Approximate values from a learned model (not simulated directly)

When Bi3S5 (P1, No. 1) is calculated with ML-r2SCAN+rVV10, the ΔH_f is -0.37 eV atom⁻¹.
We ran ML-r²SCAN on Au12Co4Fe6Ir18Rh5 (P-1, No. 2) and found that its shear modulus of elasticity is 80 GPa.
We ran ML-r²SCAN on Cu2OTm4 (I4/mmm, No. 139) and found that its mean linear CTE at 300 K is 11.8 10⁻⁶/K.
When the As10Hf5Sc2V3 (401) surface (C2/m, No. 12) is calculated with ML-r²SCAN, the surface energy σ is 1.10 J/m².
When Bi2Ge2Ni5 (Cmce, No. 64) is calculated with ML-r²SCAN, the ΔH_f is -0.08 eV atom⁻¹.
When glassy Ga24.6Zn16Y2.6O56.8 is calculated with ML-r2SCAN with HSE06's shift (remark: a learned potential made the glass; this method failed a lab check), the estimated band gap energy by the Tauc method is 3.05 eV.
We ran ML-r²SCAN on the Ag6AuBaSi4 (010) surface (Pmma, No. 51) and found that its surface energy σ is 0.81 J/m².
When Pd5B2 deposited on N-terminated diamond(001) is calculated with ML-r2SCAN with HSE06 band edges (remark: this method failed a lab check), the electron barrier height is 3.22 eV.
We ran ML-r2SCAN on a learned potential's paths on vacancy-mediated nickel self-diffusion in Ni2O4Sn (P4122, No. 91) (ion charge: 2, path: the easiest) and found that its migration energy is 0.80 eV.
We ran ML-r2SCAN+rVV10 on a calcium molybdate (101)/strontium yttrium oxide (001) stack (remark: this method failed a lab check) and found that its separation work is 1.01 J/m².
We ran ML-r2SCAN+rVV10 on glassy AsTeS (atomic ratio As:Te:S = 61:4:35) (remark: a learned potential made the glass) and found that its mass per unit volume is 3.84 g/cm^3.
We ran ML-r2SCAN+rVV10 with HSE06 band edges on sodium bromide (100) on top of Sc4C3(100) and found that its valence band offset of the film with respect to the substrate is -4.50 eV.
When a F_Te center in GaTe (P63/mmc, No. 194) (in the growth that favours it most) is calculated with ML-r2SCAN+rVV10 with HSE06 band edges (remark: further charges may be stable), the E_form (E_F at midgap) is 1.60 eV.
We ran ML-r²SCAN on the (021) surface of NiIr40Pd7 (C2) and found that its workfunction is 5.27 eV.
We ran ML-BEEF-vdW, on RPBE's structures on the B2GaLa2Ni4P2 (010) surface (Cmcm, No. 63) and found that its HCOO adsorption energy (BEEF-vdW) is -2.29 eV.
When the Al7N8 (01-2) surface (P-1, No. 2) is calculated with ML-r²SCAN, the surface energy σ is 1.55 J/m².